Formula	Symmetry	Case	Theory	Remark	Result
cubic LaPb₃ (100) on tetragonal RuIn₃ (100)	-	-	ML-r2SCAN+rVV10 with HSE06 band edges	this method failed a lab check	Φ_Bn 0.21 eV
VPd₃/Si (110)	-	-	ML-r2SCAN with HSE06 band edges	this method failed a lab check	Φ_Bn 0.63 eV
V3(PO4)2	C2/m	(40-1) surface	ML-DFT (r2SCAN)	-	ionization energy 3.91 eV
amorphous Hf59W23Fe18 oxide	-	-	ML-r2SCAN+rVV10	a learned potential made the glass	E_form -3.04 eV per atom